Learned estimates of DFT results for possibly hypothetical materials (not simulated directly):

With ML-DFT-r2SCAN, we obtain for the (11$\bar{2}$0) surface plane of Ir$_{2}$LaO$_{6}$ [P3m1] a surface formation energy of 1.26 J m⁻².
With ML-DFT-r2SCAN, we obtain for the (012) surface plane of CdSiAsP [I2$_{1}$2$_{1}$2$_{1}$] a surface formation energy of 0.77 J m⁻².
With ML-DFT-r2SCAN, we obtain for the (010) surface plane of NbBe$_{2}$N$_{3}$ [Cc] a surface formation energy of 1.67 J m⁻².
Calculations on the (210) surface plane of In$_{7}$Cd [Fm$\bar{3}$m] with ML-DFT-r2SCAN yield a surface formation energy of 0.36 J m⁻².
Calculations on the (001) surface plane of Ni$_{3}$Co$_{3}$P$_{2}$ [P2$_{1}$] with ML-DFT-r2SCAN yield a surface formation energy of 1.95 J m⁻².
With ML-r²SCAN+D4, we obtain for the (001) surface plane of In$_{2}$ZrS [P2$_{1}$/m] a surface formation energy of 0.49 J m⁻².
Calculations on the (11$\bar{1}$) surface plane of RhCuNa$_{2}$O$_{4}$ [P2/m] with ML-DFT-r2SCAN yield a surface formation energy of 0.90 J m⁻².
Calculations on the (10-2) surface of C14H20GaCuN4O12 [P-1] with ML-r²SCAN+rVV10 yield a surface formation energy of 0.25 J m⁻².